Values estimated by a neural network for known or invented materials:

According to ML-r²SCAN, Ti2AlN in No. 122 has a bulk modulus B of 156 GPa.
At the ML-HSE level, interstitial Se in K3Sb3TeSe2O3 in No. 15 (remark: further charges may be stable) shows a (-/0) defect level above the top of the valence band of 1.11 eV.
According to ML-r²SCAN with hybrid band edges, the interface between a-Ta0.7Sc0.3O2.2 and indium phosphide (remark: a learned potential made the glass; this method failed a lab check) has a conduction band lineup (Ta0.7Sc0.3O2.2 measured from InP) of 2.12 eV.
According to ML-r²SCAN, BaSr8Ca3 in No. 162 has a predicted VBM–CBM gap of 0.00 eV.
At the ML-HSE level, AgCrTiSe4 in Ima2 shows a predicted VBM–CBM gap of 0.57 eV.
At the ML-r²SCAN level, AuMg6Cu4 in No. 187 shows a shear modulus of elasticity of 31.9 GPa.
At the ML-RPBE level, the (11-2) Y18Cr35In9Ag4Te12 surface in No. 8 shows a DFT-RPBE adsorption energy E_ads of H of -0.74 eV.
According to ML-r²SCAN, LaLu2ScTe6 in No. 36 has a predicted VBM–CBM gap of 1.01 eV.
According to ML-r²SCAN+rVV10, the VS2I2 homobilayer (remark: this method failed a lab check) has a reversible work of separation per unit interface area of 0.225 J/m².
According to ML-r²SCAN+rVV10, La12H28O4P2Se4 in No. 2 has a formation energy per atom of -1.25 eV atom⁻¹.
According to ML-r²SCAN, CoNi3Mo3P4 in R3m has a formation energy per atom of -0.55 eV atom⁻¹.
According to ML-HSE, Fe3Ag2S in No. 213 has a predicted VBM–CBM gap of 0.00 eV.